Estimates for ideal, clean interfaces

Compound  Functional  Remark  Work of interfacial separation [J m⁻²]
P-3m1 SiTe2 (10-10)/Pnma Ir2Si (100) interface  ML-predicted r²SCAN+rVV10  -  2.72
P63/mmc Ru(0001) on R-3m Ba3Nb2O8(0001)  ML-predicted r²SCAN+rVV10  this method failed a lab check: work of separation  0.5